Formula  Theory  Remark  Threshold voltage shift [V]
amorphous SiO$_{2}$/HfO$_{2}$ with a dipole layer of Tb oxide  ML-r2SCAN  a learned potential made the glass; this method failed a lab check; the HfO2 is largely crystalline  -0.410
amorphous SiO2/HfO2 with an oxide layer of 75% Ac and 25% Y  ML-r2SCAN  a learned potential made the glass; this method failed a lab check; the HfO2 is largely crystalline  -0.562
a-SiO$_{2}$/(Rb,Sr)O$_{x}$/a-HfO$_{2}$ (Rb:Sr = 75:25 in the interlayer)  ML-r2SCAN  a learned potential made the glass; this method failed a lab check; the HfO2 is largely crystalline  -2.014
a-SiO$_{2}$/(Ac,Ca)O$_{x}$/a-HfO$_{2}$ (Ac:Ca = 75:25 in the interlayer)  ML-r2SCAN  a learned potential made the glass; this method failed a lab check; the HfO2 is largely crystalline  -0.688